| Formula | Space group | Method | Result |
|---|---|---|---|
| Mg2CdZnS4 | I-42m | ML-r2SCAN | vibrational free energy (600 K) -122 meV/atom |
| CaCeI8Na2 | P2/m | ML-r²SCAN+rVV10 shifted to the HSE06 gap | birefringence at long wavelengths 0.126 |
| P6/mmm YSi2(10-11) on P-3m1 PtSe2(0001) | - | ML-r²SCAN+rVV10 | contact potential -0.84 eV |
| Ag2AuBaGa | P4/nmm | ML-r2SCAN | colour CIELAB (L*) 84.6 |